Estimates from a network trained on simulations for materials that may not exist (not calculations).

- MnCeSi3 (I4mm): ML-DFT (PBEsol) estimated band gap 0.00 eV
- Mg3AsN (R-3c): ML-r2SCAN meta-GGA estimated band gap 1.93 eV